Estimates, from a fitted model

Columns: ML-estimated band gap energy [electron volts]; ML-estimated hardness [GPa]; ML-estimated Young's modulus E [GPa]; ML-estimated volume modulus [GPa]
KSm$_{2}$Cl$_{4.96}$Br$_{0.04}$ | 1.94, 1.3, 33, 25.4
Cs2AgLa0.5Sb0.5Br6 (Fm-3m) | 2.46, 0.9, 23, 21.7
Zn1.1Ga1.8Ge0.094Hf0.006O4 | 4.53, 10, 200, 182
Cs3Sb0.9Ge0.1Se4 | 1.98, 0.8, 15, 14.0
AgZnAlTe$_{3}$ | 2.04, 1.8, 51, 45.4
ordered Zn$_{0.5}$Hg$_{1.5}$TeCl$_{2}$ | 2.58, 0.65, 28, 24.6
LiAl(SnS3)2 | 2.55, 2.5, 50, 35.8
In$_{8}$S$_{2.7}$Te$_{12.3}$ | 1.08, 1.2, 34, 25.1